Note: every value here is a machine-learned estimate of the named method's result; none was calculated or measured. Some random noise has been added.

When B on Si's site next to Ni on Si's site in zinc-blende SiGe (F-43m, an ordered alloy) is treated with estimated DFT-HSE06, the association energy (energy cost of separating the pair) for neutral defects is 0.2 eV.
The bulk-to-interface transfer energy (dopant energy at the best interface site minus that in the semiconductor) that estimated DFT-r2SCAN assigns to a single Zn interstitial in the interfacial region of a-Y₀.₈Al₀.₂O₁.₅/Si(100) (remark: an idealized interface; a learned potential made the glass) is about -1.2 eV.
For reference, the estimated r2SCAN+rVV10 work of separation after relaxation for an overlayer of Pt(001) on ZnO(101̄0) (wurtzite structure) with 9.5 F atoms per square nanometre at the buried interface (remark: this method failed a lab check: a work of adhesion's change between two substrates) is 1.1 J/m^2.
We report the estimated DFT-r2SCAN relaxed work of adhesion for CuAu(101) deposited over an amount of S equivalent to 0.94 ML on YOF(0001) (rhombohedral oxyfluoride structure) (remark: not checked against measurements) as about 0.0 J/m^2.
Estimated DFT-HSE06 predicts the binding energy (positive if they attract) (between neutral defects) for the complex formed by a substitutional S atom and a substitutional Ni atom (SSi–NiSi) in Si to be 2.3 eV.
System: Ni_{Al}–Si_{Al} in θ-aluminium oxide; functional: estimated DFT-HSE06; binding energy Eb (neutral defects, isolated defects minus complex): about 1.65 eV.
The estimated DFT-HSE06 functional places the E_bind (> 0 is attractive) for neutral defects for the Co-Co pair (Co_{Ge}–Co_{Si}) in zinc-blende SiGe (F-43m, no. 216, an ordered alloy) at about 0.3 eV.
